Surrogate-model predictions

Q: What does surrogate HSE06 give for Hf interstitial migration in zinc-blende ZnSe (charge state 0)?
A: The migration barrier is 1.2 eV.

Task: estimate the ML-estimated HSE06 result for the Sr–As complex (Sr_Hf–As_O) in monoclinic HfO2 (space group P21/c).
Answer: binding energy of the complex for neutral pair from neutral constituents (energy cost of separating the pair) 3.83 eV

Task: estimate the ML-HSE06 result for the F–Cl complex (F_i–Cl_S) in 2H-WS2.
Answer: binding energy of the complex for (Cl_S-F_i)^{0} from Cl_S^{+} + F_i^{-} (energy cost of separating the pair) 0.76 eV

Q: What does surrogate HSE06 give for an aluminum divacancy (V_Al–V_Al) in theta-Al2O3 (space group C2/m)?
A: The binding energy of the complex for (V_Al-V_Al)^{6-} from V_Al^{3-} + V_Al^{3-} (energy cost of separating the pair) is -2.32 eV.

Task: estimate the estimated HSE06 result for the Sb–Cu complex (Sb_Zn–Cu_Zn) in wurtzite ZnO.
Answer: binding energy of the complex for neutral pair from neutral constituents (energy cost of separating the pair) 0.64 eV

Q: What does ML-predicted HSE06 give for the Na–Zn complex (Na_i–Zn_Ga) in CuAu-I ordered InGaAs2 (chemically ordered alloy)?
A: The binding energy of the complex for Fermi level at the conduction band minimum (energy cost of separating the pair) is 0.38 eV.

Q: What does ML-HSE06 give for the Mn–Al complex (Mn_i–Al_Ge) in hexagonal GeO2 (remark: shallow levels aren't counted)?
A: The charge-state transition level (+/0) referenced to the VBM is 3.81 eV.

Task: estimate the ML-HSE06 result for the C–Zr complex (C_i–Zr_Al) in wurtzite AlN (space group P63mc).
Answer: binding energy of the complex for (Zr_Al-C_i)^{2-} from Zr_Al^{0} + C_i^{2-} (energy cost of separating the pair) 1.49 eV

Task: estimate the ML-HSE06 result for Be on In's site next to Na on Zn's site in InGaZnO4 (space group P2/m) (an ordered alloy).
Answer: binding energy of the complex for (Be_In-Na_Zn)^{-} from Be_In^{0} + Na_Zn^{-} (energy cost of separating the pair) 0.5 eV

Q: What does ML-HSE06 give for the N–vacancy complex (N_i–V_S) in molybdenite (MoS2) (space group P63/mmc)?
A: The binding energy of the complex for Fermi level in the middle of the gap (energy cost of separating the pair) is 2.16 eV.

Task: estimate the ML-HSE06 result for the Ga–B complex (Ga_Be–B_Be) in wurtzite BeO (space group P63mc) (remark: shallow levels aren't counted).
Answer: charge-state transition level (3-/4-) referenced to the VBM 8.92 eV

Q: What does ML-predicted HSE06 give for the vacancy–I complex (V_Zr–I_O) in m-ZrO2?
A: The binding energy of the complex for (I_O-V_Zr)^{-} from I_O^{+} + V_Zr^{2-} (energy cost of separating the pair) is 4.18 eV.

Task: estimate the ML-r²SCAN result for diffusion of the K_C-V_C complex in 4H-SiC (charge state -1).
Answer: migration barrier 4.04 eV

Task: estimate the ML-estimated HSE06 result for the Ga–As complex (Ga_Zr–As_Zr) in HfZrO4 (space group Pc) (chemically ordered alloy) (remark: shallow levels aren't counted).
Answer: charge-state transition level (2+/+) referenced to the VBM 0.53 eV

Task: estimate the estimated HSE06 result for the vacancy–Ca complex (V_Si–Ca_Si) in alpha-quartz SiO2 (space group P3221).
Answer: binding energy of the complex for (Ca_Si-V_Si)^{4-} from Ca_Si^{2-} + V_Si^{2-} (energy cost of separating the pair) -0.28 eV

Task: estimate the ML-estimated HSE06 result for the Mn–C complex (Mn_In–C_In) in ZB InP (remark: shallow levels aren't counted).
Answer: charge-state transition level (+/0) referenced to the VBM 0.29 eV

Q: What does estimated HSE06 give for the Se–Sb complex (Se_As–Sb_Ga) in zinc-blende GaAs (remark: shallow levels aren't counted)?
A: The charge-state transition level (3+/+) referenced to the VBM is 0.81 eV.

Task: estimate the surrogate HSE06 result for the O–K complex (O_i–K_Si) in beta-Si3N4 (space group P63/m).
Answer: binding energy of the complex for neutral pair from neutral constituents (energy cost of separating the pair) 2.04 eV

Task: estimate the ML-estimated HSE06 result for Hf on Ga's site next to a vacancy of Ga in wurtzite GaN (space group P63mc) (remark: shallow levels aren't counted).
Answer: charge-state transition level (+/0) referenced to the VBM 0.79 eV

Q: What does surrogate r²SCAN give for Ta interstitial migration in zinc-blende ZnS (charge state +3)?
A: The migration barrier is 1.3 eV.

Q: What does ML-HSE06 give for diffusion of the Ta_In-V_In complex in bixbyite In2O3 (charge state -1)?
A: The migration barrier is 3.3 eV.

Task: estimate the ML-HSE06 result for the N–Sc complex (N_i–Sc_Y) in cubic Y2O3 (space group Ia-3) (remark: shallow levels aren't counted).
Answer: charge-state transition level (2-/3-) referenced to the VBM 4.39 eV

Task: estimate the surrogate r²SCAN result for Sb interstitial migration in rock-salt MgO (charge state +3).
Answer: migration barrier 2.31 eV

Task: estimate the ML-estimated HSE06 result for the K–Se complex (K_i–Se_Si) in c-Si (remark: shallow levels aren't counted).
Answer: charge-state transition level (2+/+) referenced to the VBM 0.24 eV